At the ML-r2SCAN+rVV10 level, AlInP$_{2}$(100) (P-4m2) [zincblende (110)]/ZrAl$_{3}$(001) (I4/mmm), fit 2 (remark: this method failed a lab check) shows a work of separation of 1.93 J/m2.
At the ML-DFT (r2SCAN) level, a neutral vacant O site (VO) in hexagonal Sr$_{4}$P$_{2}$O$_{9}$ in P6$_{3}$/m (O-rich limit) shows a defect formation enthalpy ΔH$_{f}$ of 5.15 eV.
According to ML-r2SCAN+rVV10 with HSE06 band edges, monolayer PdS$_{2}$/Ti(0001) (remark: this method failed a lab check) has an n-SBH of 1.38 eV.
At the ML-r2SCAN with HSE06 band edges level, substitutional Pt on the Cu site (PtCu) in orthorhombic Cu$_{3}$AsSe$_{3}$ in Pnma (under the most favorable growth conditions for the defect) (remark: further charges may be stable) shows a formation energy with the Fermi level at midgap of 1.50 eV.
At the ML-r2SCAN+rVV10 with HSE06 band edges level, MgAu(110) (Pm-3m)/SnO(001) (P4/nmm) (remark: this method failed a lab check) shows an n-SBH of -0.26 eV.
According to ML-r2SCAN with hybrid band edges, the a-BSmO$_{3}$/GaN interface (remark: a learned potential made the glass; this method failed a lab check; 4f levels left out) has a conduction band offset (BSmO$_{3}$ relative to GaN) of 2.59 eV.
At the ML-r2SCAN+rVV10 with HSE06 band edges level, LaOBr(001) (P4/nmm)/CaO$_{2}$(001) (I4/mmm) shows a ΔE$_{v}$ (LaOBr relative to CaO$_{2}$) of -1.35 eV.
At the ML-DFT (r2SCAN) level, Y3Co3Ru in P3 shows a ΔH$_{f}$ of -0.14 eV atom⁻¹.